NiAl(110) on TiSi-ended Ti5Si3(0001) (Mn5Si3 structure) / ML-r²SCAN+rVV10 (remark: this method failed a lab check) / separation work 3.01 J/m2
Cr (110)/PtCoO2 (01−12) interface / ML-r²SCAN+rVV10 (remark: this method failed a lab check) / separation work 3.60 J/m2